{"formula": "praseodymium-arsenic-tellurium-selenium glass (16 at.% Pr, 6 at.% As, 54 at.% Te and 24 at.% Se)", "xc": "ML-r2SCAN+rVV10", "remark": "a learned potential made the glass", "formation energy [eV/atom]": -0.40}
{"formula": "nickel-silicon glass (83 at.% Ni and 17 at.% Si)", "xc": "ML-r²SCAN", "remark": "a learned potential made the glass", "formation energy [eV/atom]": -0.17}
{"formula": "iron-cobalt-chromium-boron glass (33 at.% Fe, 32 at.% Co, 22 at.% Cr and 13 at.% B)", "xc": "ML-r²SCAN", "remark": "a learned potential made the glass", "formation energy [eV/atom]": 0.14}
{"formula": "gallium-lanthanum-silver glass (58 at.% Ga, 36 at.% La and 6 at.% Ag)", "xc": "ML-r2SCAN+rVV10", "remark": "a learned potential made the glass", "formation energy [eV/atom]": -0.52}
{"formula": "cobalt-hafnium-boron glass (81 at.% Co, 4 at.% Hf and 15 at.% B)", "xc": "ML-r²SCAN", "remark": "a learned potential made the glass", "formation energy [eV/atom]": 0.02}
{"formula": "tin-germanium-tellurium glass (37 at.% Sn, 30 at.% Ge and 33 at.% Te)", "xc": "ML-r2SCAN+rVV10", "remark": "a learned potential made the glass", "formation energy [eV/atom]": 0.05}
{"formula": "La26.8Hf6.8Zr4.2O62.2 glass", "xc": "ML-r2SCAN+rVV10", "remark": "a learned potential made the glass", "formation energy [eV/atom]": -3.72}
{"formula": "Zn32W7.2In2.9O57.9 glass", "xc": "ML-r2SCAN+rVV10", "remark": "a learned potential made the glass", "formation energy [eV/atom]": -1.77}